ruthenium in gold at 400 K by ML-r²SCAN → free energy of segregation to grain boundaries -0.10 eV
tetragonal ordered Mg₀.₅Zn₀.₅Te (space group P-4m2), phosphorus-for-tellurium substitution by an ML model of the study of a defect (r²SCAN+rVV10, against HSE06's band edges, with one trapped carrier's self-interaction removed) (remark: further charges may be stable) → defect's formation energy in mid-gap, under the growth that favours it 0.46 eV
C12H10Cl2N2O2 (space group Cc) by ML-HSE06 → estimated band gap 3.73 eV
B₂₇-TiB (001) contact to trirutile Bi₂MgO₆ (100) by ML-r²SCAN+rVV10 with HSE06 band edges (remark: this method failed a lab check) → electron barrier -1.04 eV